Surrogate-model predictions

Calculations on Ca(001)/quartz-type GeO$_2$(0001) with surrogate r2SCAN+rVV10 (remark: this method failed a lab check: a work of adhesion's change between two substrates) yield an ideal work of separation of 2.4 J m⁻².

Calculations on a NbFeSb(110)/CuAlTe$_2$(110) stack with surrogate r2SCAN+rVV10 yield an ideal work of separation of 2 J m⁻².